- amorphous Si52Ti39Al9 oxide: ML-r²SCAN (remark: a learned potential made the glass) estimated band gap Eg including band-tail states 3.17 eV
- K2SrBr4 (#63): ML-DD-r²SCANH with spin-orbit coupling estimated E_gap 7.27 eV
- double-layer VMn2S3: ML-r²SCAN+rVV10 (remark: this method failed a lab check) work of adhesion 0.365 J/m^2
- amorphous Sn65Si26Ni9 oxide: ML-r²SCAN+rVV10 (remark: a learned potential made the glass) Young's modulus 100 GPa
- Sr8P14Pb4Se33 (#46): ML-HSE06 ε_inf 6.79
- La2Cu3Ru5 (#99): ML-PBEsol compression modulus 142 GPa
- SrZr0.75Sn0.25O3–SrTiO3 heterointerface, coherently strained to (001)-oriented La0.5Bi0.5Al0.5Sc0.5O3: an ML model of a dielectric-dependent hybrid+SOC (remark: this method failed a lab check) CBM of the second layer relative to the first layer -2.09 eV
- ZnAlSbTe (Pmc21): ML-r²SCAN electron band mass 0.257 m_0